Throughout this document, values are a machine-learned model's estimates of what the named functional would produce, not calculations or measurements. Some random noise has been added.

ML-estimated HSE binding energy Eb for neutral defects (positive = bound) for Sc on Si's site next to interstitial Co in diamond cubic Si (Fd-3m): 1.4 eV.
Using ML-estimated r²SCAN, we find that the dopant segregation energy (best interface site relative to the semiconductor interior, negative if the interface is preferred) for the Au_i defect at the junction of Tm0.9Zn0.1O1.45 and Ge(001) (remark: an idealized interface; a learned potential made the glass) is about -2.5 eV.
In this work, the segregation energy (final minus initial energy as the dopant leaves the semiconductor interior for the best interface site) for substitutional P at the interface of Ge(111) with an overlayer of Os (remark: an idealized interface) at the ML-estimated r²SCAN level is -1.54 eV.
ML-estimated HSE E_bind (isolated defects minus complex) for neutral defects for an Agᵢ-Mg_Ge pair in quartz-type GeO₂: about 5.0 eV.
ML-estimated r²SCAN predicts the best-site segregation energy for the Al-on-Si substitution located at the SiGe(110)/Cu boundary (remark: an idealized interface) to be -0.6 eV.
